Approximate values from a learned model for real and hypothetical materials (not calculations).

compound, symmetry, theory, imaginary part of the dielectric constant due to interband transitions at 1.5 eV
Ba6As12Pd9Pt2Rh3, "P-4m2, no. 115", ML-DFT-r2SCAN, 14.9
PdRu3Ga4, "Pmmm, no. 47", ML-DFT-r2SCAN, 13.7
YSc9Ag3, "C2/m, no. 12", ML-DFT-r2SCAN, 23.4
CaCo4Sn2Ge4, "R3m, no. 160", ML-DFT-r2SCAN, 23.3
CuCr7Bi2As2, "P-4, no. 81", ML-DFT-r2SCAN, 19.7
Sc4Fe3Pt, "P4/mmm, no. 123", ML-DFT-r2SCAN, 19.1
Zr3Ti2AuGa3, "P-62m, no. 189", ML-DFT-r2SCAN, 27.9
O2GaSr, P4mm, ML-DFT-r2SCAN, 1.33